# Output of a DFT surrogate for materials that may not exist (not calculations)

Calculations on Ba2LaRuO6 (space group Pc) with ML-r2SCAN and HSE06 yield an ion-clamped dielectric constant of 4.76. With ML-r2SCANh, we obtain for Al5Sb3Te3 (space group Pmm2) an ion-clamped dielectric constant of 8.1. With ML-DFT-HSE06, we obtain for Pr2Mn2O3S2 (space group I4/mmm) an ion-clamped dielectric constant of 5.45. Calculations on La2SnO5 (space group P2_1/c) with ML-DFT-r2SCAN yield an ion-clamped dielectric constant of 4.09. Calculations on Bi4SI2Cl2O7 (space group P4/nmm) with ML-DFT-r2SCAN yield a r2SCAN-calculated ε_inf of 5.89. Calculations on Cu2SnGeS4 (space group Pmn2_1) with ML-DFT-HSE06 yield an ion-clamped dielectric constant of 8.3. With ML-DFT-r2SCAN, we obtain for La2InRhO6 (space group P21/c) a r2SCAN-calculated ε_inf of 5.82. Calculations on Sr2MnVCrO8 (space group P-1) with ML-DFT-HSE06 yield an ion-clamped dielectric constant of 4.74.